These calculated values have been blurred a little, so none is exact.

Approximate r²SCAN puts the segregation energy (from the interior of Ge) for an interstitial Na atom at the GaAs-on-Ge(110) interface (2D concentration of 1.46×10¹⁴ atoms per cm²) at about -0.1 eV.
For the electron barrier from the first layer into the second for ZnTe/Hg0.0625Cd0.9375Se0.875Te0.125 (substrate: ZnTe(001)), the approximate HSE06 + SOC value is -1.42 eV.
Note that the approximate r²SCAN migration barrier (along [0 0 1]) for S_i migration in rutile GeO2 (neutral charge state) is about 0.97 eV.
For the Sn-on-Al or Sn-on-Ga substitutional defect at the interface of AlN on (0001) GaN (2D concentration of 0.71×10¹⁴ atoms per cm²), the segregation energy (from the interior of GaN) at the approximate r²SCAN level of theory is about 0.3 eV.
In this work, the migration barrier (in all three dimensions) for interstitial vanadium diffusion in garnet Y3Al5O12 (4+ charge state, unpaired electrons: 1) (remark: In r2SCAN a form with the displaced host atom further from the guest, or the host further rearranged, lies up to 0.2 eV below the lowest compact form) at the approximate HSE level is 1.10 eV.
The binding energy (positive if they attract) (between neutral defects) for Cl on S's site next to P on S's site in 2H-MoS2 (P63/mmc), according to approximate HSE, is about 1.74 eV.
Within approximate r2SCAN+rVV10 with HSE06 band edges, the conduction offset (film less substrate) for P-3m1 SrZn2P2(0001) on P-3m1 TiS2(0001) comes to about 1.0 eV.
If you need the hole barrier from the lower sheet into the upper for the MgBr2/BiITe vdW heterojunction (remark: this method failed a lab check: barrier for holes), approximate r2SCAN+rVV10 with HSE06 band edges gives about 2.43 eV.
Going by approximate r²SCAN, the metastable transition level above valence band (-1/-2) for scandium replacing hafnium next to tantalum replacing hafnium (Sc_Hf–Ta_Hf) in HfZrO4 (Pc, no. 7, chemically ordered alloy) should be 4.3 eV.
If approximate HSE is used for copper at an interstitial site (Cu_i) in m-HfO2, the resulting transition level below conduction band (+3/+2) is about 5.51 eV.
We report the approximate r²SCAN binding energy (positive if they attract) (Si_Hf(-2) + Si_Hf(-2) → Si_Hf–Si_Hf(-4)) for a silicon antisite on the hafnium site next to a silicon antisite on the hafnium site (Si_Hf–Si_Hf) in HfSiO4 (I41/amd, no. 141) (remark: some electrons of Si_Hf–Si_Hf(-4) may be the host's own; Si_Hf–Si_Hf(-4) may not be converged) as 1.48 eV.
Method: approximate r²SCAN; property: migration barrier (along [0 0 1]); structure: zirconium-vacancy-assisted migration of zirconium-site aluminum in monoclinic ZrO2 (5- charge state) (remark: The guest and the vacancy have formal charges of one sign, so they may repel, and be kept together only by the definition); value: 1.7 eV.
Going by approximate HSE06 + SOC, the hole barrier from the first layer into the second for Si0.59375Ge0.3125Sn0.09375/Ge (substrate: Si0.25Ge0.75(110)) should be -0.50 eV.
Density functional theory with approximate HSE06 (VASP, unrelaxed, k points: 2) puts the segregation energy from the bulk for the Ga_Si point defect in layer 1 of Si0.5Ge0.5/a-Ti0.62(Si,Ge)0.38 interface sample 3 (site 1, coordination environment: 3 Ti, 2 Ge, 1 Si) at -0.66 eV.
The approximate HSE value of the metastable transition level below conduction band (0/-1) for oxygen replacing arsenic (O_As) in zinc-blende GaAs (remark: the host may rearrange around O_As(-1)) is 0.3 eV.
For the Si0.5Ge0.5/Si(110) interface (remark: the alloy is an ordered stand-in), the conduction band offset (Si0.5Ge0.5 less Si) at the approximate r²SCAN level of theory is 0.01 eV.
Density functional theory with approximate HSE06 + SOC puts the shift of the electron barrier for the As-for-Si substitution at plane 1, site 1 (4-fold coordinated by Si) in a-Y0.33Si0.67-on-Si contact sample 4 at -0.33 eV.
